Estimated by a model fitted to DFT

With ML-predicted HSE06, we obtain for Ge on Si's site next to interstitial Cu in SiGe, ordered as zinc blende (the real alloy is random) a complex binding energy for total charge +1 of 0.14 eV. Calculations on B on Hf's site next to Nb on Hf's site in monoclinic HfO2 with estimated HSE06 yield a binding energy (positive if they attract) (B_Hf(-2) + Nb_Hf(-1) → B_Hf–Nb_Hf(-3)) of -0.02 eV. With ML-HSE06, we obtain for substitutional Sn on the Al sublattice beside a Re atom occupying an Al site in θ-Al2O3 in C2/m a binding energy (positive if they attract) (Fermi level at the valence band's top) of -1.01 eV. Calculations on the Cl_O-Li_i pair in m-ZrO2 with ML-estimated HSE06 yield a binding energy of the complex formed via Cl_O(-1) + Li_i(0) → Cl_O–Li_i(-1) of 0.41 eV. Calculations on a complex of an extra, interstitial nitrogen atom and a Na_i interstitial in diamond with estimated HSE06 yield a charge-conserving binding energy for N_i(0) + Na_i(+1) → N_i–Na_i(+1) of 1.08 eV. With ML-estimated HSE06, we obtain for one Hf atom in place of a host Ga atom directly beside Se at a site normally held by As in zinc-blende GaAs a pair binding energy for a Fermi level at the conduction band's bottom of 0.14 eV. Calculations on a complex of a Cu_Si substitution and P substituting for C in 4H-SiC with estimated HSE06 yield a binding energy in the neutral charge state of 3.67 eV. With ML-estimated HSE06, we obtain for Zr on the Ga sublattice immediately neighbouring Ti on the Ga sublattice in wurtzite GaN in P63mc a binding energy associated with Ti_Ga(+1) + Zr_Ga(+1) → Ti_Ga–Zr_Ga(+2) of -0.35 eV.